Formula; Symmetry; Case; Theory; Remark; Result
Al2PdAt6; R-3m; -; ML-GW (G0W0 from r2SCAN); -; predicted energy gap 1.8 eV
MnFe4IrPd3Pt4; I4/mmm; -; ML-DFT-r2SCAN; -; Drude plasma frequency 4.5 eV
Al5Cu3Y; P-3m1; -; ML-DFT-r2SCAN; -; Drude plasma frequency 4.8 eV
O15Sr5Ta4; P63; -; ML-DFT-HSE06; -; ε∞ 3.9
ScAlN2; Pmc21; N migration by the interstitial mechanism, path: the easiest; ML-HSE06 on a learned potential's paths; -; migration energy barrier 1.4 eV
Bi2Cr3O12; P21/c; -; ML-r2SCAN+U; -; shear modulus 20 GPa
BaMo2O7; P31m; temperature: 300; ML-DFT-r2SCAN; -; mean κ_lat at 300 K with no phonon–isotope scattering (r2SCAN phonon BTE) 1.3 W m⁻¹ K⁻¹
CaLaSn6; P4/mmm; -; ML-DFT-r2SCAN; -; predicted energy gap 0.0 eV
CaSc2Si2; P21/c; -; ML-DFT-r2SCAN; -; compression modulus 66 GPa
vanadium nitride (100)/1L tungsten disulfide; -; -; ML-r2SCAN+rVV10; -; unrelaxed work of separation W_sep 0.6 J m-2
Ga2Mg2O3Te2; P-3m1; -; ML-r2SCAN+rVV10; -; electron band mass 0.3 m0
scandium trialuminide (111)/scandium oxide (110); -; -; ML-r2SCAN+rVV10 with HSE06 band edges; -; Schottky barrier height for electrons 1.6 eV
a-SiO2-TiO2-ZrO2 (molar ratio 62:30:8); -; -; ML-r2SCAN+rVV10; a learned potential made the glass; mass per unit volume 2.8 g/cc
CdLuTaO5; P21; (001) surface; ML-DFT-r2SCAN; -; ionisation energy 6.3 eV
a-Ta2O5–ZrO2 (60 mol% Ta2O5, 40 mol% ZrO2); -; -; ML-r2SCAN+rVV10; a learned potential made the glass; mass per unit volume 7.2 g/cc
crystalline PtRe on an a-Al2O3 substrate, interfacial oxygen 2 nm⁻²; -; -; ML-DFT-r2SCAN; "a learned potential made the glass; this method failed a lab check"; metal gate effective work function 5.3 eV
In0.25Ga0.75As0.25Sb0.75/AlAs0.25Sb0.75 on GaSb(001); -; -; ML-HSE06 with spin–orbit coupling; this method failed a lab check; conduction band offset ΔEc (positive if lower in In0.25Ga0.75As0.25Sb0.75) 0.6 eV
Hf2Si on N-terminated diamond(111); -; -; ML-r2SCAN with HSE06 band edges; this method failed a lab check; Schottky barrier height for electrons 1.9 eV
yttrium dihydride (111)/ruthenium diselenide (100) interface; -; -; ML-r2SCAN+rVV10; this method failed a lab check; work of separation 1.7 J m-2
YPt3(110)/hafnium disulfide (0001) interface; -; -; ML-r2SCAN+rVV10; this method failed a lab check; work of separation 1.5 J m-2
Ni81Ta8Si5B6 metallic glass (at.%); -; -; ML-DFT-r2SCAN; "a learned potential made the glass; the modulus is about 15% above a fully relaxed glass's"; modulus of elasticity 132 GPa
lanthanum scandate–calcium stannate heterointerface, strained to KNbO3 (001); -; -; an ML model of a dielectric-dependent hybrid with spin–orbit coupling; this method failed a lab check; valence band offset ΔEv (positive if lower in CaSnO3) 0.8 eV
AlInAs2(112) [zincblende (110)] with an yttrium orthosilicate (20-1) overlayer; -; -; ML-r2SCAN+rVV10 with HSE06 band edges; -; valence band offset ΔEv (positive if lower in AlInAs2) -3.3 eV
MoO3; Pnma; Li_{i} defect; ML-DFT-HSE06; further charges may be stable; donor level (+/0) above Ev 3.0 eV